Output of a DFT surrogate for possibly hypothetical materials.

[ML-r²SCANh] ZnSc2O4 (C2/m, no. 12): ρ = 4.36 g/cm^3